Values estimated by a neural network (not calculations):

According to ML-r2SCAN, orthorhombic beryllium molybdenum nitride (Be3MoN4) (space group Pmn2_1) (temperature: 300) has a κ_L (avg., isotopically pure, 300 K, r2SCAN-BTE) of 37 W/mK.
At the ML-r2SCAN level, rhombohedral bismuth zinc tantalum oxide (Bi3Zn2Ta3O14) (space group R-3m) (temperature: 300 K) shows a lattice thermal conductivity κ_l in the absence of isotopic disorder of 1.43 W/mK.
At the ML-r2SCAN level, In2ReO6 (space group P3) (at 300 K) shows a lattice thermal conductivity κ_l in the absence of isotopic disorder of 4.4 W/mK.
According to ML-r2SCAN, monoclinic lanthanum aluminum nitride (La2AlN3) (space group C2/c) has a κ_L (avg., isotopically pure, 300 K, r2SCAN-BTE) of 3.3 W/mK.
At the ML-r2SCAN level, cubic AgBaHfNbO6 (space group F-43m) (temperature: 300) shows a κ_L (avg., isotopically pure, 300 K, r2SCAN-BTE) of 3.15 W/mK.
At the ML-r2SCAN+rVV10 level, monoclinic BaSrSiS4 (space group P2_1/m) (temperature: 300 K) shows a lattice thermal conductivity κ_l in the absence of isotopic disorder of 0.77 W/mK.
According to ML-r2SCAN, FeAsTe (space group P21/c) has a κ_L (avg., isotopically pure, 300 K, r2SCAN-BTE) of 19.5 W/mK.
According to ML-r2SCAN+U, cubic AgCuSbF6 (space group P23) (temperature: 300 K) has a lattice thermal conductivity κ_l in the absence of isotopic disorder of 0.55 W/mK.
According to ML-r2SCAN, Ca3PAs (space group Pnma) (at 300 K) has a lattice thermal conductivity κ_l in the absence of isotopic disorder of 1.73 W/mK.
At the ML-r2SCAN+U level, rhombohedral zinc zirconium fluoride (ZnZrF6) (space group R-3) (temperature: 300 K) shows a lattice thermal conductivity κ_l in the absence of isotopic disorder of 2.38 W/mK.
According to ML-r2SCAN, monoclinic Cu2CdGeSeO3 (space group Cm) has a κ_L (avg., isotopically pure, 300 K, r2SCAN-BTE) of 2.51 W/mK.
According to ML-r2SCAN, rhombohedral Y2Ga3O6N (space group R3m) (temperature: 300) has a κ_L (avg., isotopically pure, 300 K, r2SCAN-BTE) of 9.1 W/mK.